monoclinic SnCu8In7P8 (space group C2) by ML-r²SCAN+rVV10 -> formation energy per atom -0.14 eV per atom
Y6Ni3AgSb2Pt6 (space group I4mm) by ML-r2SCAN -> formation energy per atom -0.96 eV per atom
hexagonal Ga6Si3Ir2Pt2 (space group P6_3/mmc) by ML-r2SCAN -> formation energy per atom -0.49 eV per atom
orthorhombic Na5Ga7H26 (space group Cmmm) by ML-r2SCAN -> formation energy per atom -0.09 eV per atom